# Surrogate-model predictions for materials that may not exist (not first-principles results)

Q: What does ML-r2SCAN+rVV10 give for 1L Bi2Te3 on a Zn(0001) electrode?
A: The ideal work of separation (unrelaxed) is 0.45 J/m^2.

Task: estimate the ML-r2SCAN+rVV10 result for 1L Bi2Te3 on a V(100) electrode.
Answer: ideal work of separation (unrelaxed) 4.62 J/m^2

Task: estimate the ML-r2SCAN+rVV10 result for 1L PtSe2 on an As(01-12) electrode.
Answer: ideal work of separation (unrelaxed) 0.37 J/m^2

Task: estimate the ML-r2SCAN+rVV10 result for 1L WSe2 on a NiSi2(111) electrode.
Answer: ideal work of separation (unrelaxed) 0.36 J/m^2

Task: estimate the ML-r2SCAN+rVV10 result for 1L SnS2 on a RuAl(110) electrode.
Answer: ideal work of separation (unrelaxed) 5.86 J/m^2

Q: What does ML-r2SCAN+rVV10 give for 1L MoS2 on a ZrSiSe electrode?
A: The ideal work of separation (unrelaxed) is 0.29 J/m^2.

Task: estimate the ML-r2SCAN+rVV10 result for 1L PbI2 on a W(100) electrode.
Answer: ideal work of separation (unrelaxed) 2.56 J/m^2

Q: What does ML-r2SCAN+rVV10 give for monolayer h-BN on NbSe2?
A: The ideal work of separation (unrelaxed) is 0.27 J/m^2.

Q: What does ML-r2SCAN+rVV10 give for 1L Bi2Se3 on a VTe2 electrode?
A: The ideal work of separation (unrelaxed) is 0.26 J/m^2.

Task: estimate the ML-r2SCAN+rVV10 result for 1L WSe2 on a Hf(0001) electrode.
Answer: ideal work of separation (unrelaxed) 1.67 J/m^2

Task: estimate the ML-r2SCAN+rVV10 result for 1L WSi2N4 on a VTe2 electrode.
Answer: ideal work of separation (unrelaxed) 0.29 J/m^2

Q: What does ML-r2SCAN+rVV10 give for monolayer BiOI on Ca2N?
A: The ideal work of separation (unrelaxed) is 1.36 J/m^2.